formula  space group  theory  bulk resistivity at room temperature [μΩ·cm]
Ni$_6$AsSe$_2$  P$\bar{6}$2m  ML-r2SCAN  44
RhPt$_5$  P4/mmm  ML-PBEsol  12
Ge3AuN  #221  ML-PBEsol  32
Sr$_2$CaYMn$_7$O$_{16}$  I$\bar{4}$3m  ML-PBEsol  40
B$_2$NiRh$_5$  Pbam  ML-r2SCAN  36
SrCuMnTe$_3$  P2$_1$/m  ML-r2SCAN  111
Ag$_5$ZnGa$_4$  C2/m  ML-PBEsol  14
SrCaLaSi$_2$Pd  P2/m  ML-r2SCAN  113
RbY$_5$Te$_4$  I4/m  ML-r2SCAN  86
Sc3P2  Pnma  ML-r2SCAN  74
PrNi$_2$B$_2$C  I4/mmm  ML-r2SCAN  21
Cs$_2$PdLi$_2$  Immm  ML-r2SCAN  40
CaNiZn  C2/m  ML-r2SCAN  16
Ni$_4$CuGa$_3$  Im$\bar{3}$m  ML-PBEsol with spin–orbit coupling  11
Hf3Ta3Ti2  P2  ML-r2SCAN  108
FeTa$_3$S$_6$  P6$_3$22  ML-PBEsol  85
Ta4Si27Ge9  P-31m  ML-r2SCAN  55
ZrPt$_2$Cu  Pmmn  ML-r2SCAN  12
La3Zr8Sc10SnTe4  P-6m2  ML-r2SCAN  126
Zr2V2SiC3  P63/mmc  ML-r2SCAN  55
Ni$_2$MnAl  P4/mmm  ML-r2SCAN  8
Ta$_6$Ga$_6$BiC$_4$  I4mm  ML-r2SCAN  31
ScTa$_2$Mn$_4$Ni$_2$  I4/mmm  ML-PBEsol  67
AgMnSe$_2$  Cm  ML-PBEsol with spin–orbit coupling  107